Estimated by a model fitted to DFT

1. LiOH(001) on a SiO$_{2}$(001) [I$\bar{4}$2d] substrate: surrogate r2SCAN+rVV10 work of separation W$_{sep}$ 2.11 J/m2
2. Pm-3n Nb3Ge(100) on P2/c ScNbO4(110): surrogate r2SCAN+rVV10 (remark: this method failed a lab check: work of separation) work of separation W$_{sep}$ 2.38 J/m2
3. HfSi$_{2}$(001) on a CoGe(100) substrate: surrogate r2SCAN+rVV10 work of separation W$_{sep}$ 3.04 J/m2
4. ScB$_{12}$(110) on a RuO$_{2}$(100) substrate: surrogate r2SCAN+rVV10 work of separation W$_{sep}$ 4.23 J/m2
5. VRh$_{3}$(111) on an Ir(111) substrate: surrogate r2SCAN+rVV10 work of separation W$_{sep}$ 5.92 J/m2
6. Th$_{2}$N$_{2}$Te(103) on a SiC(110) [F$\bar{4}$3m] substrate: surrogate r2SCAN+rVV10 work of separation W$_{sep}$ 2.07 J/m2
7. Pt$_{3}$Sn(111) on Al-terminated Ta$_{2}$AlC(0001): surrogate r2SCAN+rVV10 (remark: this method has passed no lab check, and failed one on pairs that react) work of separation W$_{sep}$ 3.88 J/m2
8. tetragonal YSi$_{2}$(001) on a Zr$_{3}$Ge(100) substrate: surrogate r2SCAN+rVV10 work of separation W$_{sep}$ 3.18 J/m2
9. Ta(110) on NiSi$_{2}$(110): surrogate r2SCAN+rVV10 (remark: this method has passed no lab check, and failed one on pairs that react) work of separation W$_{sep}$ 4.09 J/m2
10. K(110) on Sn-terminated Ti$_{2}$SnC(0001): surrogate r2SCAN+rVV10 (remark: this method has passed no lab check, and failed one on pairs that react) work of separation W$_{sep}$ 1.32 J/m2
11. ThN(100) on a KBr(100) substrate: surrogate r2SCAN+rVV10 (remark: this method failed a lab check: work of separation) work of separation W$_{sep}$ 0.33 J/m2
12. R-3m AgScO2(01-12) on Fm-3m SnTe(110): surrogate r2SCAN+rVV10 work of separation W$_{sep}$ 0.54 J/m2